Machine-learning estimates, not calculations

orthorhombic sodium tetrafluoroaluminate (010) with an antifluorite potassium sulfide (110) overlayer | ML-predicted r²SCAN+rVV10 | work of separation (WoS): 0.5 J/m^2